* a-SiO2/a-HfO2 interface with Ce–Bi oxide interlayer (cation ratio 50:50): ML-DFT-r2SCAN (remark: a learned potential made the glass; this method failed a lab check; the HfO2 is largely crystalline) shift in threshold voltage -0.594 V
* Y4Co2Ga5 in P2/m: ML-DFT-r2SCAN formation energy -0.43 eV/atom
* 1L-GeS contacted by iron(110): ML-r2SCAN+rVV10 rigid work of separation 3.27 J/m^2
* In0.75Ga0.25As0.4375P0.5625–In0.5625Ga0.4375As0.125P0.875 heterointerface grown on InP(001): ML-HSE06 + spin-orbit coupling (remark: this method failed a lab check) valence band discontinuity ΔEv (positive if higher in In0.75Ga0.25As0.4375P0.5625) 0.02 eV
* amorphous Sr0.8Sc0.2O1.1 on Ge7Sn: ML-r2SCAN with hybrid band edges (remark: a learned potential made the glass; this method failed a lab check) electron injection barrier 2.45 eV
* amorphous Ca0.9Ti0.1O1.1 on 3C-SiC: ML-r2SCAN with hybrid band edges (remark: a learned potential made the glass; this method failed a lab check) electron injection barrier 2.30 eV
* Zr6TaGe6C5 in P-4m2: ML-DFT-r2SCAN formation energy -0.64 eV/atom
* Y(TeO4)F in P21/c, (100) surface, from the bulk band edges: ML-DFT-r2SCAN ionisation energy 8.65 eV
* Al, single tellurium impurity atom: ML-DFT-r2SCAN enthalpy of solution from the pure element 1.79 eV
* non-crystalline Zr0.95Zn0.05O1.619N0.221: ML-r2SCAN+rVV10 (remark: a learned potential made the glass) material density 5.55 g/cm³
* HoO in Fm-3m: ML-DFT-r2SCAN ħω_p 7.11 eV
* K4Ra3AlP9O29 in Pmn21, potassium interstitial migration, ion charge: 1, path: the easiest: ML-r2SCAN on a learned potential's paths diffusion barrier 0.83 eV
* Pm-3m Mg3NF3(100) on P312 SrGeTeO6(0001): ML-r2SCAN+rVV10 with HSE06 band edges valence band discontinuity ΔEv (positive if higher in Mg3NF3) 1.78 eV
* a-Ni40Hf32Al19P9: ML-DFT-r2SCAN (remark: a learned potential made the glass; the modulus is about 15% above a fully relaxed glass's) Young's modulus E 128 GPa
* P-6m2 tungsten mononitride (0001)/P4/nmm Bi2OS2(001) Schottky contact: ML-r2SCAN+rVV10 with HSE06 band edges (remark: this method failed a lab check) barrier height ΦBn -0.43 eV
* P4/mmm MnIr(112)/Fd-3m silicon(110), coincidence cell 2: ML-r2SCAN+rVV10 (remark: this method failed a lab check) work of separation 4.04 J/m^2